Surrogate-model predictions for possibly hypothetical materials:

formula & symmetry & theory & remark & result \\
\hline
cubic ScPt (110)/tetragonal BaO$_2$ (110) interface & - & ML-r2SCAN+rVV10 & this method failed a lab check & work of interfacial separation 3.24 J m-2 \\
Be1 Mg1 P4 Si2 & I-4, no. 82 & ML-r2SCAN+rVV10 & - & κ$_L$ (avg., isotopically pure, 300 K, r2SCAN-BTE) 38 W/(m·K) \\
interface of β-Ga$_{1.75}$Al$_{0.25}$O$_3$ with β-In$_{0.5}$Al$_{0.5}$GaO$_3$ grown on β-Al$_{1.5}$In$_{0.5}$O$_3$(001) & - & an ML model of a dielectric-dependent hybrid with spin–orbit coupling & this method failed a lab check & conduction-band edge of β-Al$_{0.5}$In$_{0.5}$GaO$_3$ above that of β-Al$_{0.25}$Ga$_{1.75}$O$_3$ -0.22 eV \\
B4 Hg2 Ti3 & Immm, no. 71 & ML-DFT-r2SCAN & - & estimated energy gap 0.00 eV \\